# Estimates from a network trained on simulations for known or invented materials (not first-principles results)

rhombohedral Ac2Cl2Ge [R-3m, no. 166] | ML-r2SCAN+rVV10 | predicted SOC-corrected minimum direct gap: 0.82 eV
tetragonal Cr7O40STe8 [I41/amd, no. 141] | ML-r2SCAN | predicted SOC-corrected minimum direct gap: 0.86 eV
monoclinic Br6InIr [C2, no. 5] | ML-r2SCAN+rVV10 | predicted SOC-corrected minimum direct gap: 2.06 eV
tetragonal Br6Cs2FKRb4 [I-4, no. 82] | ML-HSE06 | predicted SOC-corrected minimum direct gap: 5.28 eV
monoclinic Ag2SSe2Zr [C2/m, no. 12] | ML-HSE06 | predicted SOC-corrected minimum direct gap: 1.65 eV
monoclinic As12Cd6Sr11 [C2/m, no. 12] | ML-HSE06 | predicted SOC-corrected minimum direct gap: 0.88 eV
triclinic Ca2N4NaRe [P1, no. 1] | ML-HSE06 | predicted SOC-corrected minimum direct gap: 3.47 eV
CuGePoO5 [R3c] | ML-r2SCAN | predicted SOC-corrected minimum direct gap: 1.39 eV
monoclinic Lu4O12Si3 [C2/m, no. 12] | ML-HSE06 | predicted SOC-corrected minimum direct gap: 6.41 eV
monoclinic Cl8I3P [Pc, no. 7] | ML-r2SCAN+rVV10 | predicted SOC-corrected minimum direct gap: 1.49 eV
triclinic Cs4O3Pb4S9U2 [P-1, no. 2] | ML-HSE06 | predicted SOC-corrected minimum direct gap: 2.12 eV
orthorhombic Cs3Fr3H27MnTc2 [Pnma, no. 62] | ML-HSE06 | predicted SOC-corrected minimum direct gap: 4.14 eV
monoclinic AuF5Mg [C2/c, no. 15] | ML-r2SCAN+rVV10 | predicted SOC-corrected minimum direct gap: 2.46 eV
trigonal Bi3Br7Se [P3m1, no. 156] | ML-r2SCAN+rVV10 | predicted SOC-corrected minimum direct gap: 1.74 eV
monoclinic AsIrTe [P21/c, no. 14] | ML-HSE06 | predicted SOC-corrected minimum direct gap: 1.40 eV
orthorhombic Mg2O8Sn3 [Aem2, no. 39] | ML-r2SCAN | predicted SOC-corrected minimum direct gap: 2.81 eV
triclinic Bi2Cu2Ga3O10 [P-1, no. 2] | ML-GW (G₀W₀@HSE06) | predicted SOC-corrected minimum direct gap: 1.99 eV
orthorhombic BGa2In3S3Se6 [Pbam, no. 55] | ML-HSE06 | predicted SOC-corrected minimum direct gap: 2.06 eV
triclinic Cl6FrK3Tl2 [P1, no. 1] | ML-r2SCAN+rVV10 | predicted SOC-corrected minimum direct gap: 3.92 eV
Mg2Ga3AgSn2Se9 [P1] | ML-HSE06 | predicted SOC-corrected minimum direct gap: 2.29 eV
monoclinic CaCuTe3Y [P21/m, no. 11] | ML-HSE06 | predicted SOC-corrected minimum direct gap: 0.89 eV
Lu16Zr15SnO56 [Cm] | ML-HSE06 | predicted SOC-corrected minimum direct gap: 5.63 eV
tetragonal MgH37C29 [I4, no. 79] | ML-r2SCAN+rVV10 | predicted SOC-corrected minimum direct gap: 1.58 eV
orthorhombic Hf2OSe3 [Pmn21, no. 31] | ML-HSE06 | predicted SOC-corrected minimum direct gap: 1.65 eV